Values estimated by a neural network for materials that may not exist (not first-principles results):

crystal & space group & system & method & remark & result \\
\hline
cubic RuCeW₂ (1 1 0) & Fm3̄m, #225 & - & ML-RPBE & - & adsorption energy of H by RPBE -0.7 eV \\
orthorhombic YF₃ & Pnma, #62 & In atom occupying an Y lattice site (In_Y) & ML-r²SCAN with HSE06 band edges & further charges may be stable & transition level above valence band (+1/0) 1.8 eV \\
kesterite SnBeCu₂Se₄ & - & C interstitial (Cᵢ) & an ML model of the study of a defect (r²SCAN, against HSE06's band edges) & further charges may be stable & defect's formation energy in mid-gap, under the growth that favours it 4.2 eV \\
orthorhombic FeNiMg₆O₈ & Pmmm, #47 & - & ML-PBEsol+U & - & electronic permittivity 3.8 \\
rhombohedral Bi & R3̄m, #166 & dilute Mn dopant & ML-r²SCAN+rVV10 & - & heat of solution from its element 1.0 eV \\
Ba₅Sb₄ (201)/SrO₂ (001) & - & - & ML-r²SCAN+rVV10 & this method failed a lab check & work of separation 1.1 J/m² \\
Fm-3m Ag(110) on Fm-3m Cs2PtCl6(110) & - & - & ML-r²SCAN+rVV10 with HSE06 band edges & this method failed a lab check & electron barrier 0.6 eV \\
triclinic Ni₂Mn₃TiP₆O₂₄ & P1, #1 & - & ML-r²SCAN+U & - & mean electron mass 2.0 m_e \\